Estimated by a model fitted to DFT

At the ML-predicted DFT-HSE06 level, a molybdenum–vacancy defect pair (Mo_Ga–V_N) in wurtzite gallium nitride (remark: shallow levels aren't counted) shows an ε(2+/+) − E_v of 1.66 eV. According to ML-predicted DFT-HSE06, a carbon–tungsten defect pair (C_B–W_B) in cubic boron arsenide [F-43m] has a binding energy (C_B^{×} + W_B^{×} ⇌ (C_B-W_B)^{×}, energy released on pairing) of 0.72 eV. At the surrogate DFT-HSE06 level, a tellurium–vacancy defect pair (Te_O–V_O) in monoclinic zirconia [P21/c] shows a binding energy (Te_O^{••••} + V_O^{••} ⇌ (Te_O-V_O)^{••••••}, energy released on pairing) of -0.23 eV. At the ML-estimated DFT-HSE06 level, a chlorine–rhenium defect pair (Cl_O–Re_In) in bixbyite indium oxide shows a binding energy (Cl_O^{•} + Re_In^{••} ⇌ (Cl_O-Re_In)^{•••}, energy released on pairing) of -0.92 eV. At the ML-DFT-HSE06 level, a niobium–zirconium defect pair (Nb_B–Zr_B) in c-boron nitride shows a binding energy (neutral pair from neutral constituents, energy released on pairing) of 1.66 eV. According to ML-predicted DFT-HSE06, a hafnium–beryllium defect pair (Hf_La–Be_i) in A-lanthanum oxide has a binding energy (Hf_La^{•} + Be_i^{×} ⇌ (Hf_La-Be_i)^{•}, energy released on pairing) of 0.4 eV. At the ML-predicted DFT-HSE06 level, a silicon–fluorine defect pair (Si_In–F_i) in cubic indium phosphide [F-43m] (remark: shallow levels aren't counted) shows an ε(2+/0) − E_v of 0.08 eV. According to ML-predicted DFT-HSE06, a sulfur–chromium defect pair (S_N–Cr_i) in wurtzite aluminum nitride [P63mc] (remark: shallow levels aren't counted) has an ε(2+/+) − E_v of 2.99 eV. At the estimated DFT-HSE06 level, a tin–gallium defect pair (Sn_Ga–Ga_i) in beta-gallium oxide shows a binding energy (neutral pair from neutral constituents, energy released on pairing) of -0.23 eV. According to ML-estimated DFT-HSE06, migration of the arsenic interstitial in bixbyite yttrium oxide [Ia-3] (charge state +1) has a migration barrier of 1.1 eV. At the estimated DFT-r2SCAN level, migration of the tellurium interstitial in monoclinic hafnium oxide [P21/c] (charge state 0) shows a migration barrier of 1.95 eV. At the surrogate DFT-HSE06 level, a boron–sodium defect pair (B_Al–Na_Al) in θ-alumina shows a binding energy (B_Al^{×} + Na_Al^{×} ⇌ (B_Al-Na_Al)^{×}, energy released on pairing) of 0.95 eV. At the surrogate DFT-r2SCAN level, migration of the cobalt interstitial in zinc-blende gallium arsenide [F-43m] (charge state 0) shows a migration barrier of 0.34 eV. At the ML-predicted DFT-HSE06 level, a phosphorus–potassium defect pair (P_Si–K_i) in α-quartz silica shows a binding energy (P_Si′ + K_i′ ⇌ (P_Si-K_i)′′, energy released on pairing) of 0.51 eV. According to ML-predicted DFT-HSE06, a zinc–vacancy defect pair (Zn_Si–V_Si) in beta-silicon nitride (remark: shallow levels aren't counted) has an ε(-/2-) − E_v of 1.82 eV. At the ML-estimated DFT-HSE06 level, a tin–vacancy defect pair (Sn_Ge–V_Si) in zinc-blende Si0.5Ge0.5 (an ordered alloy) shows a binding energy (p-type limit, E_F = E_v, energy released on pairing) of 0.72 eV. According to ML-estimated DFT-r2SCAN, migration of the niobium interstitial in rutile tin dioxide [P42/mnm] (charge state +4) has a migration barrier of 1.17 eV. According to ML-predicted DFT-HSE06, the sulfur–vacancy pair moving on the oxygen sublattice in bixbyite scandium oxide [Ia-3] (charge state +2) has a migration barrier of 1.91 eV. At the ML-estimated DFT-HSE06 level, a beryllium–titanium defect pair (Be_Ge–Ti_Ge) in rutile germanium dioxide (remark: shallow levels aren't counted) shows an ε(-/2-) − E_v of 1.32 eV. According to ML-estimated DFT-HSE06, a beryllium–vacancy defect pair (Be_Hf–V_Zr) in monoclinic ordered Hf0.5Zr0.5O2 [Pc] (an ordered alloy) (remark: shallow levels aren't counted) has an ε(2-/3-) − E_v of 2 eV. According to ML-estimated DFT-HSE06, migration of the chlorine interstitial in anatase titanium dioxide [I41/amd] (charge state +3) has a migration barrier of 1.46 eV. According to estimated DFT-HSE06, a fluorine–potassium defect pair (F_N–K_Si) in sinoite (disilicon dinitride oxide) (remark: shallow levels aren't counted) has an ε(2-/3-) − E_v of 4.73 eV. According to ML-DFT-HSE06, an aluminum–bismuth defect pair (Al_Si–Bi_Si) in zinc-blende silicon carbide has a binding energy (neutral pair from neutral constituents, energy released on pairing) of 2.44 eV. At the ML-DFT-HSE06 level, a calcium–hafnium defect pair (Ca_Ga–Hf_Ga) in zinc-blende gallium antimonide shows a binding energy (E_F = E_v + E_g/2, energy released on pairing) of 0.24 eV.